{"compound": "ordered Zr0.0625Ti0.9375O2", "space_group": "I-4m2", "system": "(112) facet", "method": "ML-r²SCAN", "E_surf [J/m²]": 1.00}
{"compound": "Al5Co4Cr", "space_group": "P4/mmm", "system": "(110) facet", "method": "ML-r²SCAN", "work function Φ [eV]": 4.80}
{"compound": "Hf3Mo–a-Al2O3 interface", "method": "ML-r²SCAN", "remark": "a learned potential made the glass", "work of adhesion Wad for rigid separation [J/m²]": 3.74}
{"compound": "In0.75Ga0.25As–MgSe heterointerface (substrate: ZnSe0.25Te0.75(001))", "method": "ML-HSE06 + SOC", "remark": "this method failed a lab check", "Ec(second layer) - Ec(first layer) [eV]": 1.24}
{"compound": "AlP0.875Sb0.125/In0.5625Al0.4375P on GaP(001)", "method": "ML-HSE06 + SOC", "remark": "this method failed a lab check", "Ec(second layer) - Ec(first layer) [eV]": 0.23}
{"compound": "Co6FeV2Be3", "space_group": "P-6m2", "method": "ML-r²SCAN", "formation enthalpy [eV per atom]": -0.12}
{"compound": "PtSc4O", "space_group": "Pnma", "method": "ML-r²SCAN", "predicted bandgap [eV]": 0.00}
{"compound": "Mg4Bi2O9", "space_group": "P-3c1", "system": "point defect Li_{Mg}", "method": "ML-r2SCAN with HSE06 band edges", "remark": "further charges may be stable", "ε(−1/0) − Ev [eV]": 1.16}
{"compound": "C2H5N3OS", "space_group": "P2_1/c", "system": "T = 300 K", "method": "ML-r2SCAN+rVV10", "monoisotopic lattice thermal conductivity [W/m·K]": 1.77}
{"compound": "CoSr3O5", "space_group": "C2", "method": "ML-r2SCAN+U", "formation enthalpy [eV per atom]": -2.40}
{"compound": "Al0.61Hf0.39Ox glass", "method": "ML-r2SCAN with HSE06's shift", "remark": "a learned potential made the glass; this method failed a lab check", "predicted optical band gap Eg from the Tauc plot [eV]": 5.82}
{"compound": "LiBr(100)/Si(100) stack, coincidence cell 3", "method": "ML-r2SCAN+rVV10 with HSE06 band edges", "Ev(film) - Ev(substrate) [eV]": -2.92}
{"compound": "InNb2Gd2", "space_group": "Immm", "system": "(011) facet", "method": "an ML model of the study of adsorption in HSE06+D4 (starting from r2SCAN's structures)", "energy of adsorption of CO from the D4-corrected HSE06 hybrid functional [eV]": -3.13}
{"compound": "Ca(111) deposited on LiGaO2(010)", "method": "ML-r2SCAN+rVV10", "remark": "this method failed a lab check", "ideal work of separation [J/m²]": 2.03}
{"compound": "ordered inverse spinel dimagnesium titanate", "system": "point defect V_{O}^×, O-rich conditions", "method": "ML-r²SCAN", "formation enthalpy [eV]": 6.55}
{"compound": "P2S5", "space_group": "Fdd2", "system": "(100) surface, from the bulk band edges", "method": "ML-r2SCAN+rVV10", "valence band maximum below the vacuum level [eV]": 6.64}
{"compound": "AgKSb6Se5S5", "space_group": "C2/m", "method": "ML-r²SCAN", "r2SCAN-calculated ε_inf": 12.0}
{"compound": "In2Mg8Si3Ge2", "space_group": "P-4m2", "method": "ML-r²SCAN", "formation enthalpy [eV per atom]": -0.09}
{"compound": "AlAgC2O6", "space_group": "C2/c", "system": "(22-1) facet, from the bulk band edges", "method": "ML-r²SCAN", "valence band maximum below the vacuum level [eV]": 6.96}
{"compound": "TlGeF3", "space_group": "P2_1/m", "method": "ML-r²SCAN", "mean κ_lat at 300 K with no phonon–isotope scattering (r2SCAN phonon BTE) [W/m·K]": 0.63}
{"compound": "Zr4Ti3Si4", "space_group": "Pm", "method": "ML-r²SCAN", "bulk modulus K [GPa]": 137}
{"compound": "OsNiBr6", "space_group": "Pm-3m", "method": "ML-HSE06", "predicted bandgap [eV]": 1.26}
{"compound": "Cu9Mn3Nd2P7", "space_group": "P-6", "system": "(10-10) facet", "method": "an ML model of the study of adsorption in HSE06+D4 (starting from r2SCAN+rVV10's structures)", "HSE06-D4 Ead of S [eV]": -1.97}
{"compound": "a-SiO2/TbO_x/a-HfO2", "method": "ML-r²SCAN", "remark": "a learned potential made the glass; this method failed a lab check; the HfO2 is largely crystalline", "Vth shift [V]": -0.410}